Within ML-r2SCAN meta-GGA, MnV3P2 (Pm) is found to have a spin polarisation at Fermi level of 1 %. Within ML-r2SCAN meta-GGA, trigonal Cs2Rb2TcPdF12 (P-31c, no. 163) is found to have a longitudinal sound speed of 2.91 km/s. Pd7Ga2Au3 (Fmmm) was studied in ML-r2SCAN meta-GGA, where its resistivity times mean free path along best axis equals 12.6 ×10⁻¹⁶ Ω m². hexagonal Ni3GeS2 (P63/mmc, no. 194) was studied in ML-r2SCAN+rVV10, where its Young's modulus equals 97 GPa. tetragonal Si2SnGe2Ru6Au (I-4, no. 82) was studied in ML-r2SCAN meta-GGA, where its bulk over shear modulus equals 2.51. Within ML-HSE06 hybrid DFT, Ru at the As position (Ru_As) in tetragonal CdGeAs2 (I-42d, no. 122) (remark: further charges may be stable) is found to have a transition level below conduction band (0/-1) of 0.19 eV. Ni on Ta's site in Sr2RhTaO6 (I4/m) was studied in ML-HSE06 hybrid DFT (remark: further charges may be stable), where its transition level below conduction band (+1/0) equals 2.55 eV. monoclinic La2CeN3 (C2/c, no. 15) was studied in ML-r2SCAN meta-GGA, where its Young's modulus equals 168 GPa.